Estimated by a model fitted to DFT

In2O3 (Ia-3), interstitial Ni atom, q = 0, bixbyite
functional: estimated HSE06
diffusion barrier: 0.99 eV

ZrO2, Ca_i(+2), tetragonal
functional: estimated HSE06
migration enthalpy: 2.08 eV

BN (P63/mmc), Pd on interstitial sites in charge state +1, hexagonal
functional: ML-r2SCAN
migration enthalpy: 0.21 eV

wurtzite BeO, Hf in interstitial configuration in the +2 charge state
functional: ML-r2SCAN
rate-limiting migration barrier: 1.88 eV

GaSb, Ge interstitial carrying total charge 0, zinc-blende
functional: surrogate r2SCAN
rate-limiting migration barrier: 0.68 eV

NiSi (Pnma), In migration by the vacancy mechanism, orthorhombic, on Ni's site, paired with a vacancy of Ni
functional: surrogate r2SCAN
hopping barrier for long-range diffusion: 2.56 eV

LaAlO3, diffusing As interstitials carrying total charge +5, rhombohedral
functional: estimated r2SCAN
hopping barrier for long-range diffusion: 2.66 eV

Si3N4 (P63/m), 0 state of the interstitial Zr atom, β-phase
functional: surrogate r2SCAN
diffusion barrier: 0.64 eV

orthorhombic Si2N2O, Cl on the N site paired with a N vacancy in charge state -1
functional: ML-predicted r2SCAN
rate-limiting migration barrier: 4.62 eV

GaN (P63mc), interstitial arsenic diffusion, wurtzite, charge +1
functional: ML-r2SCAN
migration enthalpy: 1.14 eV

ZnSe, Pt(i), q = +1, zinc-blende
functional: ML-estimated r2SCAN
migration energy: 0.31 eV

Si (Fd-3m), diffusing B interstitials in the 0 charge state, diamond-cubic
functional: ML-HSE06
long-range migration barrier: 0.8 eV

fluorite CaF2, -1 state of Au interstitial
functional: surrogate r2SCAN
kinetic barrier to long-range diffusion: 1.19 eV

HfSiO4 (I41/amd), migration of interstitial Ag, zircon-type, charge +2
functional: surrogate HSE06
hopping barrier for long-range diffusion: 0.32 eV

Al2O3 (R-3c), Li_Al-V_Al pair carrying total charge -5, corundum
functional: ML-predicted r2SCAN
migration enthalpy: 2.2 eV

ZnO (P63mc), Zr_Zn + V_Zn complex carrying total charge -2, wurtzite
functional: ML-r2SCAN
rate-limiting migration barrier: 1.38 eV

zinc-blende ZnTe, Mn on interstitial sites in the +2 charge state
functional: ML-r2SCAN
migration enthalpy: 0.68 eV

zinc-blende CdTe, +2 state of Ge on interstitial sites
functional: ML-r2SCAN
kinetic barrier to long-range diffusion: 0.79 eV

rhombohedral YOF, 0 state of interstitial Se atoms
functional: ML-HSE06
migration barrier: 1.41 eV

GeO2, diffusing Cr interstitials [0], α-quartz
functional: surrogate HSE06
migration barrier: 0.99 eV

ZrSiO4 (I41/amd), calcium migration by the interstitial mechanism, zircon-type, charge +2
functional: surrogate r2SCAN
diffusion barrier: 0.22 eV

Sc2O3, W(Sc) diffusing via V(Sc) [-2], bixbyite
functional: estimated HSE06
migration barrier: 3.28 eV

HfZrO4 (Pc), +1 state of the Lu interstitial, ordered ferroelectric
functional: surrogate r2SCAN
migration enthalpy: 2 eV

YF3 (Pnma), interstitial Au with charge +3, orthorhombic
functional: ML-predicted r2SCAN
kinetic barrier to long-range diffusion: 2.07 eV